Machine-learning estimates, not calculations

cubic BaSe(100) on an orthorhombic Ca<sub>2</sub>Si(100) substrate
functional: estimated r²SCAN+rVV10
ideal work of separation: 0.91 J/m2

tetragonal TiAl(110) on a B20 PdGa(110) substrate
functional: estimated r²SCAN+rVV10
ideal work of separation: 3.02 J/m2

R-3m PdCoO2(01-15) on P-3m1 Sb2Te(0001)
functional: estimated r²SCAN+rVV10
ideal work of separation: 1.79 J/m2

Pnma NiSi(111) on C2/m CuAl(001)
functional: estimated r²SCAN+rVV10
ideal work of separation: 3.41 J/m2

Fd-3m LaRu2(100) on Pm-3m YbIn(100)
functional: estimated r²SCAN+rVV10
ideal work of separation: 3.11 J/m2

tetragonal TiAl<sub>3</sub>(101) on an orthorhombic perovskite NaMgF<sub>3</sub>(001) substrate
functional: estimated r²SCAN+rVV10
remark: this method failed a lab check: work of separation
ideal work of separation: 0.69 J/m2

P6222 TaGe2(10-11) on Cmcm YGe(001)
functional: estimated r²SCAN+rVV10
ideal work of separation: 2.05 J/m2

Nb(110) on GeO2(100) (rutile structure)
functional: estimated r²SCAN+rVV10
remark: this method failed a lab check: a work of adhesion's change between two substrates
ideal work of separation: 3.64 J/m2

Pnma TiSi(001) on I4/mmm Ca4P2O(110)
functional: estimated r²SCAN+rVV10
remark: this method failed a lab check: work of separation
ideal work of separation: 1.05 J/m2

MgF<sub>2</sub>(100) with a Pd(001) overlayer
functional: estimated r²SCAN+rVV10
remark: this method failed a lab check: a work of adhesion's change between two substrates
ideal work of separation: 0.45 J/m2

fcc Co(110) on a hexagonal Ti(10-10) substrate
functional: estimated r²SCAN+rVV10
ideal work of separation: 5.39 J/m2

hexagonal Ti(0001) on a cubic ScAl<sub>3</sub>(100) substrate
functional: estimated r²SCAN+rVV10
ideal work of separation: 3.86 J/m2

I4/m Ti4O5(100) on Im-3m Ta(100)
functional: estimated r²SCAN+rVV10
ideal work of separation: 3.06 J/m2

orthorhombic Sc<sub>2</sub>S<sub>3</sub>(001) on a cubic ScAuSn(110) substrate
functional: estimated r²SCAN+rVV10
ideal work of separation: 1.08 J/m2

Fm-3m LaSe(100) on Fm-3m Pt(100)
functional: estimated r²SCAN+rVV10
ideal work of separation: 3.23 J/m2

R32 Ni3Se2(01-12) on Fm-3m Rb2PbCl6(110)
functional: estimated r²SCAN+rVV10
remark: this method failed a lab check: work of separation
ideal work of separation: 0.95 J/m2